Source of all values: a machine-learned model estimating the named method's output, not calculations or measurements. Some random noise has been added.

For the relaxed film-substrate work of separation of a film of Ta(110) on HfO2(001) (baddeleyite structure) with an amount of B equivalent to 0.77 ML at the interface (remark: not checked against measurements), ML-estimated r2SCAN yields about 1.01 J/m².
Modelling Ni(001) on ZrO2(100) (polar orthorhombic hafnia structure) with H at a coverage of 3/4 ML where the two meet (remark: this method failed a lab check: a work of adhesion's change between two substrates) with ML-estimated r2SCAN+rVV10, one finds that the relaxed film-substrate work of separation is about 0.73 J/m2.
For the Sn(100)/TiSi(001) (FeB structure) stack with O at 1/2 monolayer coverage between the layers (remark: this method has passed no lab check, and failed one on pairs that react), we find the ML-estimated r2SCAN+rVV10 relaxed separation work (lower of the values for leaving the impurity on the film or on the substrate) to be 1.0 J/m².
The relaxed separation work (lower of the values for leaving the impurity on the film or on the substrate) obtained with ML-estimated r2SCAN+rVV10 for a film of Ni(111) on NiGe(210) (MnP structure) with 5.0e14 B atoms per square centimetre at the interface (remark: this method has passed no lab check, and failed one on pairs that react) is 2.8 J/m².
The ML-estimated r2SCAN work of separation (relaxed separated slabs minus the joined interface, per unit area, with the impurity on its preferred side) for rock salt-type MgO(110) covered first with 4.0e14 H atoms per square centimetre and then with TiN(001) (remark: not checked against measurements) is 1.06 J/m².
As for Sn(100) on tetragonal zirconia-type ZrO2(001) with a sheet density of 4.2e14 B atoms per cm² trapped beneath the film (remark: not checked against measurements), the relaxed adhesion energy (work per area to split the interface, minimized over which surface keeps the impurity) with ML-estimated r2SCAN comes out at 0.41 J/m².
At the ML-estimated r2SCAN level, the film-substrate work of separation (including relaxation, with the impurity remaining on the surface where it is more stable) for TaN(11-20) (ε-TaN structure) coated with NiAl(110), with F at 2.9 atoms per nm² at the boundary (remark: not checked against measurements) is about 0.60 J/m2.
According to ML-estimated r2SCAN, the relaxed separation work for the interface between Fe(110) and B-ended aluminium diboride-type TiB2(0001) containing 2/3 ML of N (remark: not checked against measurements) equals 2.0 J/m².
If ML-estimated r2SCAN is used for the Sb(0001)/Ti-ended 211 MAX-type Ti2SnC(0001) stack with F at a dose of 5.8e14 cm^-2 between the layers (remark: not checked against measurements), the resulting relaxed film-substrate work of separation is 0.8 J/m2.
In the case of TiN(001) in contact with baddeleyite-type ZrO2(-111) across an interface containing F at a dose of 2.3e14 cm^-2 (remark: this method failed a lab check: a work of adhesion's change between two substrates), the interfacial work of separation from ML-estimated r2SCAN+rVV10 is 1.4 J/m².
If ML-estimated r2SCAN is used for the NiAl(110)-on-HfN(001) (rock salt structure) interface carrying 4.4 atoms of Ti per square nanometre (remark: not checked against measurements), the resulting interfacial work of separation is 2.3 J/m2.
Checked the ML-estimated r2SCAN film-substrate work of separation (including relaxation, with the impurity remaining on the surface where it is more stable) for CoAl(110) on C54-type TiSi2(111) with S at a coverage of 0.44 ML trapped beneath the film (remark: not checked against measurements) and got about 0.83 J/m2.
Next is MgGa2O4(001) (spinel structure) covered first with a sheet density of 2.9e14 Cl atoms per cm² and then with Rh(001) (remark: not checked against measurements), where ML-estimated r2SCAN puts the work of separation (relaxed separated slabs minus the joined interface, per unit area, with the impurity on its preferred side) at 0.02 J/m².
The ML-estimated r2SCAN number for the relaxed work of adhesion of Au(111) in contact with Pt-ended PtCoO2(0001) (delafossite structure) across an interface containing N at a coverage of 0.57 ML (remark: not checked against measurements) is about 0.0 J/m2.
According to ML-estimated r2SCAN+rVV10, the relaxed work of separation for the Ru(0001)/X1 oxyorthosilicate-type La2SiO5(-101) stack with S at 12.4 atoms per nm² between the layers (remark: this method failed a lab check: a work of adhesion's change between two substrates) equals 0.7 J/m2.
With the ML-estimated r2SCAN+rVV10 functional, the work of separation (relaxed, with the impurity staying on whichever surface gives the lower energy) for MoO2(-101) (tugarinovite structure) covered first with C at a coverage of 0.33 ML and then with Sn(100) (remark: this method has passed no lab check, and failed one on pairs that react) works out to about 0.6 J/m2.
